- Sr3Sn5O12 [Ia-3d], neutral O vacancy, O-rich: ML-DFT-r2SCAN formation energy 3.14 eV
- copper rhodium phosphide CuRhP [P-62m], neutral Va_{P} center, P-rich: ML-DFT-r2SCAN formation energy 0.85 eV
- silicon dicarbodiimide [Pn-3m], neutral Va_{N} center, N-rich: ML-DFT-r2SCAN formation energy 3.47 eV
- intermetallic Ni2Cu3Au4 [I4/mmm], neutral Va_{Au} center, Au-rich: ML-DFT-r2SCAN formation energy 0.85 eV